# Approximate values from a learned model for possibly hypothetical materials

[ML-r2SCAN on a learned potential's paths] Zn6HgO7 (space group R3, No. 146), Hg vacancy migration, ion charge: 2, path: the easiest: activation barrier for hopping = 1.31 eV
[ML-r2SCAN+rVV10] hexagonal cadmium selenide (10-10) covered by Nb4O5(201) (remark: this method failed a lab check): work of separation (WoS) = 1.11 J/m²
[ML-r2SCAN with HSE06 band edges] LaZn5/germanium(110) stack (remark: this method failed a lab check): barrier height ΦBn = 0.51 eV
[ML-r²SCAN] non-crystalline Mg0.44Sc0.34Si0.18Al0.04O0.548N0.548 (remark: a learned potential made the glass): εs = 14.5
[ML-r²SCAN] a-Nb79C21 (at.%) (remark: a learned potential made the glass): dens. = 7.87 g/cm³
[ML-r2SCAN+rVV10 with HSE06 band edges] Pnma CaSc2O4(001) on P42/mnm MgF2(100): valence band offset (film relative to the substrate) = 3.63 eV
[ML-RPBE] ScN(110) surface (space group F-43m, No. 216): DFT-RPBE CO adsorption energy = -1.19 eV
[ML-r²SCAN] Ru (space group P63/mmc, No. 194), dilute W dopant: enthalpy of solution from the pure element = -0.19 eV